Surrogate-model predictions

cubic HfRu (110) deposited on monoclinic hafnium triselenide (001) was studied in ML-estimated r2SCAN+rVV10 (remark: this method failed a lab check: work of separation), where its separation work equals 2.03 J/m^2. B35 CoSn (10-10) deposited on trigonal MgAl2C2 (10-11) was studied in ML-estimated r2SCAN+rVV10 (remark: this method failed a lab check: work of separation), where its separation work equals 2 J/m^2. Within ML-estimated r2SCAN+rVV10, Fm-3m ThN(111) on I4/mcm TiSb2(110) is found to have a separation work of 2.41 J/m^2. Within ML-estimated r2SCAN+rVV10, tetragonal niobium arsenide (101) deposited on cubic hafnium oxide (111) (remark: this method failed a lab check: work of separation) is found to have a separation work of 1.26 J/m^2. Within ML-estimated r2SCAN+rVV10, B32 LiGa (111) deposited on cubic HfRu (100) is found to have a separation work of 3.06 J/m^2. Within ML-estimated r2SCAN+rVV10, P-6m2 ZrTe(10-10) on P4/nmm LaOF(001) (remark: this method failed a lab check: work of separation) is found to have a separation work of 0.53 J/m^2. tetragonal lutetium orthovanadate (100) deposited on tetragonal lutetium phosphate (100) was studied in ML-estimated r2SCAN+rVV10, where its separation work equals 1.82 J/m^2. Within ML-estimated r2SCAN+rVV10, P4132 Ta3Al2C(100) on I4/mmm TaNi2(001) is found to have a separation work of 5.28 J/m^2. MgCu2-type ScNi2 (111) deposited on body-centered cubic vanadium (110) was studied in ML-estimated r2SCAN+rVV10, where its separation work equals 5.07 J/m^2. Within ML-estimated r2SCAN+rVV10, MgCu2-type YPt2 (110) deposited on orthorhombic cadmium diphosphide (110) (remark: this method failed a lab check: work of separation) is found to have a separation work of 1.8 J/m^2. Within ML-estimated r2SCAN+rVV10, hexagonal aluminum diboride (10-12) deposited on tetragonal Sr2ZnN2 (001) (remark: this method failed a lab check: work of separation) is found to have a separation work of 1.55 J/m^2. B32 LiGa (110) deposited on hexagonal chromium aluminum carbide (0001) was studied in ML-estimated r2SCAN+rVV10, where its separation work equals 3.21 J/m^2.